hexagonal Ta4V5Cr3 (P-6m2) was studied in ML-DFT-r2SCAN (remark: probably metallic, and in good metals electrons carry most of the heat), where its minimum lattice thermal conductivity κ_min equals 1.02 W/(m K). trigonal Sc5Cu6 (P-3m1) was studied in ML-r2SCAN+rVV10 (remark: probably metallic, and in good metals electrons carry most of the heat), where its minimum lattice thermal conductivity κ_min equals 0.86 W/(m K). Within ML-DFT-r2SCAN, orthorhombic Zn2GaNi5Ge2Te2 (Fmm2) (remark: probably metallic, and in good metals electrons carry most of the heat) is found to have a minimum lattice thermal conductivity κ_min of 0.735 W/(m K). Within ML-DFT-r2SCAN, rhombohedral CaCu2In (R-3m) (remark: probably metallic, and in good metals electrons carry most of the heat) is found to have a minimum lattice thermal conductivity κ_min of 0.631 W/(m K). Within ML-DFT-r2SCAN, rhombohedral Al3CaAu6Co4 (R-3m) (remark: probably metallic, and in good metals electrons carry most of the heat) is found to have a minimum lattice thermal conductivity κ_min of 0.656 W/(m K). Within ML-DFT-r2SCAN, tetragonal Pt8Si (I4/mmm) (remark: probably metallic, and in good metals electrons carry most of the heat) is found to have a minimum lattice thermal conductivity κ_min of 0.687 W/(m K). Within ML-DFT-r2SCAN, hexagonal LiIr2Sn3 (P6_3/mmc) (remark: probably metallic, and in good metals electrons carry most of the heat) is found to have a minimum lattice thermal conductivity κ_min of 0.686 W/(m K). Within ML-r2SCAN+rVV10, orthorhombic La3AlSe2 (Immm) (remark: probably metallic, and in good metals electrons carry most of the heat) is found to have a minimum lattice thermal conductivity κ_min of 0.534 W/(m K). Within ML-DFT-r2SCAN, Ba14SrNi7Sn2N16 (P-62m) (remark: probably metallic, and in good metals electrons carry most of the heat) is found to have a minimum lattice thermal conductivity κ_min of 0.636 W/(m K). Within ML-r2SCAN+rVV10, Zr11NbSe20 (F-43m) (remark: probably metallic, and in good metals electrons carry most of the heat) is found to have a minimum lattice thermal conductivity κ_min of 0.542 W/(m K). Within ML-DFT-r2SCAN, Mg2Ti3Pt23 (P2/m) (remark: probably metallic, and in good metals electrons carry most of the heat) is found to have a minimum lattice thermal conductivity κ_min of 0.814 W/(m K). trigonal Ti4Co2O5 (P-31m) was studied in ML-DFT-r2SCAN (remark: probably metallic, and in good metals electrons carry most of the heat), where its minimum lattice thermal conductivity κ_min equals 1.80 W/(m K). cubic Zr2Ti4Ga15Ni9 (Pm-3m) was studied in ML-DFT-r2SCAN (remark: probably metallic, and in good metals electrons carry most of the heat), where its minimum lattice thermal conductivity κ_min equals 1.13 W/(m K). trigonal Ho3Mn7Al7Fe7Pt2 (P-3) was studied in ML-DFT-r2SCAN (remark: probably metallic, and in good metals electrons carry most of the heat), where its minimum lattice thermal conductivity κ_min equals 0.93 W/(m K). tetragonal Sc2CuAl (P4/mmm) was studied in ML-DFT-r2SCAN (remark: probably metallic, and in good metals electrons carry most of the heat), where its minimum lattice thermal conductivity κ_min equals 1.05 W/(m K). tetragonal ScNi4CuAl2 (P4/mmm) was studied in ML-DFT-r2SCAN (remark: probably metallic, and in good metals electrons carry most of the heat), where its minimum lattice thermal conductivity κ_min equals 1.23 W/(m K). tetragonal Ho2InSn3 (P4/mmm) was studied in ML-DFT-r2SCAN (remark: probably metallic, and in good metals electrons carry most of the heat), where its minimum lattice thermal conductivity κ_min equals 0.459 W/(m K). La4Mn3RuB4 (P-4m2) was studied in ML-DFT-r2SCAN (remark: probably metallic, and in good metals electrons carry most of the heat), where its minimum lattice thermal conductivity κ_min equals 0.659 W/(m K). tetragonal LaMgZnSi2 (I-4m2) was studied in ML-DFT-r2SCAN (remark: probably metallic, and in good metals electrons carry most of the heat), where its minimum lattice thermal conductivity κ_min equals 0.89 W/(m K). monoclinic Sc3NiSn3 (C2/m) was studied in ML-DFT-r2SCAN (remark: probably metallic, and in good metals electrons carry most of the heat), where its minimum lattice thermal conductivity κ_min equals 0.708 W/(m K). Within ML-r2SCAN+U, orthorhombic Ac2CrSbO7 (Imma) is found to have a minimum lattice thermal conductivity κ_min of 1.22 W/(m K). Gd2Si2O7 (Fd-3m) was studied in ML-DFT-r2SCAN, where its minimum lattice thermal conductivity κ_min equals 1.94 W/(m K). AlPt7 (I4/mmm) was studied in ML-DFT-r2SCAN (remark: probably metallic, and in good metals electrons carry most of the heat), where its minimum lattice thermal conductivity κ_min equals 0.748 W/(m K). Within ML-DFT-r2SCAN, tetragonal ordered ScIn0.75Ga0.25 (P4/mmm) (remark: probably metallic, and in good metals electrons carry most of the heat) is found to have a minimum lattice thermal conductivity κ_min of 0.736 W/(m K). Within ML-DFT-r2SCAN, orthorhombic AuRh2Al10 (Cmcm) (remark: probably metallic, and in good metals electrons carry most of the heat) is found to have a minimum lattice thermal conductivity κ_min of 1.20 W/(m K). Within ML-DFT-r2SCAN, tetragonal TbZr4Cr2CdGa3 (P4/mmm) (remark: probably metallic, and in good metals electrons carry most of the heat) is found to have a minimum lattice thermal conductivity κ_min of 0.749 W/(m K). Within ML-DFT-r2SCAN, tetragonal BaH6As2 (P4/mmm) is found to have a minimum lattice thermal conductivity κ_min of 0.607 W/(m K). Within ML-DFT-r2SCAN, tetragonal Ca8PtAu4 (P4/n) (remark: probably metallic, and in good metals electrons carry most of the heat) is found to have a minimum lattice thermal conductivity κ_min of 0.383 W/(m K). tetragonal Sr2Pt4PdSn3 (P-4m2) was studied in ML-DFT-r2SCAN (remark: probably metallic, and in good metals electrons carry most of the heat), where its minimum lattice thermal conductivity κ_min equals 0.409 W/(m K). Within ML-DFT-r2SCAN, trigonal MgAl3O (P-3m1) (remark: probably metallic, and in good metals electrons carry most of the heat) is found to have a minimum lattice thermal conductivity κ_min of 1.42 W/(m K). Within ML-DFT-r2SCAN, cubic BaCu4In (F-43m) (remark: probably metallic, and in good metals electrons carry most of the heat) is found to have a minimum lattice thermal conductivity κ_min of 0.573 W/(m K). Within ML-DFT-r2SCAN, rhombohedral Ta2Co3Bi2 (R-3m) (remark: probably metallic, and in good metals electrons carry most of the heat) is found to have a minimum lattice thermal conductivity κ_min of 0.513 W/(m K).